Machine-learning estimates for real and hypothetical materials (not simulated directly).

Ca3BO4F (I4/mcm, tetragonal) by ML-DFT (r2SCAN) (remark: without LO-TO splitting) -> top optical phonon 1183 cm-1
Sr2Al3Ge (Pmm2) by ML-DFT (r2SCAN) (remark: without LO-TO splitting) -> top optical phonon 374 cm-1
PbCu4Au3O12 (Im-3) by ML-DFT (r2SCAN) (remark: without LO-TO splitting) -> top optical phonon 584 cm-1
Sr5Mg10Te3Se2O30 (C2/m, monoclinic) by ML-DFT (r2SCAN) (remark: without LO-TO splitting) -> top optical phonon 826 cm-1
KInHfTeSe6 (P312, trigonal) by ML-r2SCAN+rVV10 (remark: without LO-TO splitting) -> top optical phonon 228 cm-1
BaGa2Te4 (Cccm, orthorhombic) by ML-r2SCAN+rVV10 (remark: without LO-TO splitting) -> top optical phonon 235 cm-1
Ca2SnO4 (Pbam, orthorhombic) by ML-r2SCANh (remark: without LO-TO splitting) -> top optical phonon 631 cm-1
KCrPt2S7 (C2, monoclinic) by ML-DFT (r2SCAN) (remark: without LO-TO splitting) -> top optical phonon 411 cm-1